Estimates for ideal, clean interfaces

According to surrogate r2SCAN+rVV10, β-W(110) on a cubic SrTl(100) substrate has an interfacial work of separation of 2.75 J/m^2.
According to surrogate r2SCAN+rVV10, rock-salt NiO(100) on a tetragonal BaS3(100) substrate has an interfacial work of separation of 0.66 J/m^2.
According to surrogate r2SCAN+rVV10, P63/mmc Mg(0001) on P-3m1 MgBe2N2(10-11) (remark: this method failed a lab check: work of separation) has an interfacial work of separation of 0.39 J/m^2.
At the surrogate r2SCAN+rVV10 level, Ni(111) on a CaWO4(112) substrate (remark: this method failed a lab check: a work of adhesion's change between two substrates) shows an interfacial work of separation of 0.92 J/m^2.
At the surrogate r2SCAN+rVV10 level, rutile IrO2(101) on a hexagonal PtSb(10-10) substrate shows an interfacial work of separation of 1.21 J/m^2.
According to surrogate r2SCAN+rVV10, P213 PdGa(111) on F-43m BAs(111)A (remark: this method failed a lab check: work of separation) has an interfacial work of separation of 2.75 J/m^2.
According to surrogate r2SCAN+rVV10, P42/mnm RuO2(110) on Cmce Ba2PdF6(100) (remark: this method failed a lab check: work of separation) has an interfacial work of separation of 1.86 J/m^2.
According to surrogate r2SCAN+rVV10, ε-Cu15Si4(110) on a cubic Ca3BiN(110) substrate (remark: this method failed a lab check: work of separation) has an interfacial work of separation of 1.59 J/m^2.
According to surrogate r2SCAN+rVV10, bcc Mo(100) on a fcc Cu(100) substrate has an interfacial work of separation of 3.69 J/m^2.
According to surrogate r2SCAN+rVV10, tetragonal Ni2B(101) on an orthorhombic ZnGeN2(100) substrate (remark: this method failed a lab check: work of separation) has an interfacial work of separation of 2.69 J/m^2.
At the surrogate r2SCAN+rVV10 level, cubic HfN(100) on a rhombohedral RbNdSe2(10-14) substrate (remark: this method failed a lab check: work of separation) shows an interfacial work of separation of 0.96 J/m^2.
According to surrogate r2SCAN+rVV10, C15 ZrW2(111) on a cubic Rb2O(111) substrate (remark: this method failed a lab check: work of separation) has an interfacial work of separation of 2.16 J/m^2.
According to surrogate r2SCAN+rVV10, tetragonal PbClF(001) on a cubic TlBr(110) substrate has an interfacial work of separation of 0.28 J/m^2.
According to surrogate r2SCAN+rVV10, tetragonal BaNb4O6(100) on a hexagonal Hf2S(0001) substrate has an interfacial work of separation of 3.47 J/m^2.
At the surrogate r2SCAN+rVV10 level, cubic RuS2(100) on a tetragonal AgAlS2(101) substrate shows an interfacial work of separation of 0.67 J/m^2.
At the surrogate r2SCAN+rVV10 level, orthorhombic Pd3B(001) on an orthorhombic InPO4(001) substrate (remark: this method failed a lab check: work of separation) shows an interfacial work of separation of 1.91 J/m^2.